Estimates, from a fitted model

Table. ML-estimated highest phonon frequency [cm⁻¹].
lithium yttrium sulfide LiYS2 (No. 166) = 328
Ba2AsHO5 = 1761
LaTeBr = 174
LaMg3Ta6VO22 = 924
strontium palladium platinum oxide SrPdPt2O6 (No. 65) = 673
SrLi9As24 = 384
Sn0.97Ge0.03Se (No. 62) = 184
strontium chromium gallium oxide SrCrGaO4 = 767
Mg5Mn1.5Au4.5 intermetallic = 268
KAsMo2O9 = 1036
cobalt titanium oxide Co10Ti3O16 (No. 166) = 679
Na2Ni(WO4)2 = 919
vanadium molybdenum oxide V1.98Mo0.02O3 = 655
SiNF = 1019
AgNbGe3O9 = 989
sodium cerium cobalt phosphide Na6Ce3CoP7 = 387
Si0.48Ge0.52 = 442
Ru0.96Ir0.04Se2 (Pa-3) = 294
Sr(HO)2 = 3942
Cs2NaBiBr6 = 179
Ba2PbTeO6 = 721
PrBe3P3 = 596
LaAu2BrO4 = 626
Li2Zn(MoO4)2 = 928